Estimates from a network trained on simulations (not first-principles results):

Calculations on Ca and As on each other's sites in Ca2As2O7 in Pnma (charge: 0) with ML-DFT-r2SCAN yield an energy to exchange two nearby atoms of 4.59 eV.

With ML-r2SCAN+rVV10, we obtain for Si/P site exchange in Mg3La2SiP6 in Pnma, No. 62 (charge: 0) an energy to exchange two nearby atoms of 1.77 eV.

With ML-r2SCAN+rVV10, we obtain for Se/Mn site exchange in Ag2Ga2MnSe4S in P42/mmc, No. 131 (charge: 0) an energy to exchange two nearby atoms of 2.72 eV.

With ML-DFT-r2SCAN, we obtain for As/Ga site exchange in Ti4AsGa7 in P-1, No. 2 (charge: 0) an energy to exchange two nearby atoms of 1.04 eV.

Calculations on F and Cu on each other's sites in K3CuF6 in P21/c (charge: 0) with ML-DFT-r2SCAN yield an energy to exchange two nearby atoms of 5.85 eV.

With ML-r2SCAN+rVV10, we obtain for Ta/Sb site exchange in Sb2TaO2 in C2/m, No. 12 (charge: 0) an energy to exchange two nearby atoms of 5.08 eV.

With ML-DFT-r2SCAN, we obtain for N and Mo on each other's sites in Mo3N4 in P-31m (charge: 0) an energy to exchange two nearby atoms of 9.35 eV.

Calculations on Cr/Se site exchange in SnCr2Se5 in Cmc21, No. 36 (charge: 0) with ML-r2SCAN+rVV10 yield an energy to exchange two nearby atoms of 4.59 eV.